Surrogate-model predictions

compound, functional, remark, result
film of NdS(100) [Fm-3m] on ZnS(100) [F-43m], ML-r2SCAN+rVV10, this method failed a lab check: work of separation, work of interfacial separation 1 J/m^2
film of Ti5Al2C3(0001) [R-3m] on Cu3Au(110) [Pm-3m], ML-r2SCAN+rVV10, -, work of interfacial separation 4 J/m^2
film of ScRh3(110) [Pm-3m] on MgWO4(010) [P2/c], ML-r2SCAN+rVV10, this method failed a lab check: work of separation, work of interfacial separation 1.2 J/m^2
film of SrPd2(111) [Fd-3m] on MgF2(101) [P4_2/mnm], ML-r2SCAN+rVV10, this method failed a lab check: work of separation, work of interfacial separation 0.8 J/m^2
film of Sc5Si3(10-10) [P6_3/mcm] on YPd3(110) [Pm-3m], ML-r2SCAN+rVV10, -, work of interfacial separation 3.9 J/m^2
film of Ta2Se(001) [P4/nmm] on BiO2(11-1) [C2/c], ML-r2SCAN+rVV10, this method failed a lab check: work of separation, work of interfacial separation 0.4 J/m^2
film of YbHg(111) [Pm-3m] on SnSb2Te4(0001) [R-3m], ML-r2SCAN+rVV10, this method failed a lab check: work of separation, work of interfacial separation 1.8 J/m^2
Rh(111) in contact with C54-structured TiSi2(001), ML-r2SCAN+rVV10, "this method has passed no lab check, and failed one on pairs that react", work of separation (WoS) 5 J/m^2